| compound | method | Ec − EF at the interface [eV] |
|---|---|---|
| lanthanum phosphate (010)–Pt3Sn(111) interface | ML-r²SCAN+rVV10 with HSE06 band edges | 4.23 |
| Pd(111) on Bi2O3(010) (bismite structure) | ML-r²SCAN+rVV10 with HSE06 band edges | 1.68 |
| bismuth oxychloride (001)–gold(111) interface | ML-r²SCAN+rVV10 with HSE06 band edges | 0.37 |
| niobium pentoxide (110)–nickel(001) interface | ML-r²SCAN+rVV10 with HSE06 band edges | 0.97 |
| ceria(110)–cobalt(0001) interface | ML-r²SCAN+rVV10 with HSE06 band edges | 0.79 |
| Os(0001) on TiO2(101) (anatase structure) | ML-r²SCAN+rVV10 with HSE06 band edges | 0.32 |
| Sr(001) on CaO(001) (rock salt structure) | ML-r²SCAN+rVV10 with HSE06 band edges | 1.30 |
| La-terminated lanthanum oxyorthosilicate (010)–gold(001) interface | ML-r²SCAN+rVV10 with HSE06 band edges | 3.25 |
| Pb(111) on Si-ended La2SiO5(010) (X1 oxyorthosilicate structure) | ML-r²SCAN+rVV10 with HSE06 band edges | 2.20 |
| magnesium fluoride (100)–cobalt(0001) interface | ML-r²SCAN+rVV10 with HSE06 band edges | 3.00 |
| lanthanum phosphate (010)–CuAu(101) interface | ML-r²SCAN+rVV10 with HSE06 band edges | 3.97 |
| Bi(0001) on YAlO3(001) (orthorhombic perovskite structure) | ML-r²SCAN+rVV10 with HSE06 band edges | 3.82 |
| yttrium orthoaluminate (100)–thallium(0001) interface | ML-r²SCAN+rVV10 with HSE06 band edges | 2.99 |
| lithium chloride (001)–nickel monoaluminide (110) interface | ML-r²SCAN+rVV10 with HSE06 band edges | 4.51 |
| Bi(0001) on Bi2O3(010) (bismite structure) | ML-r²SCAN+rVV10 with HSE06 band edges | 1.39 |
| tin dioxide (100)–strontium(111) interface | ML-r²SCAN+rVV10 with HSE06 band edges | -0.74 |
| Mg-terminated potassium magnesium fluoride (001)–calcium(001) interface | ML-r²SCAN+rVV10 with HSE06 band edges | 1.95 |
| lithium phosphate (010)–titanium(0001) interface | ML-r²SCAN+rVV10 with HSE06 band edges | 2.95 |
| lithium carbonate (001)–palladium(001) interface | ML-r²SCAN+rVV10 with HSE06 band edges | 4.31 |
| sodium tantalate (010)–vanadium(110) interface | ML-r²SCAN+rVV10 with HSE06 band edges | 0.06 |
| tin dioxide (110)–cobalt(0001) interface | ML-r²SCAN+rVV10 with HSE06 band edges | -0.17 |
| lead tungstate (101)–antimony(0001) interface | ML-r²SCAN+rVV10 with HSE06 band edges | 2.35 |
| Pt3Sn(111) on ThO2(111) (fluorite structure) | ML-r²SCAN+rVV10 with HSE06 band edges | 3.14 |
| calcium fluoride (111)–platinum(111) interface | ML-r²SCAN+rVV10 with HSE06 band edges | 5.01 |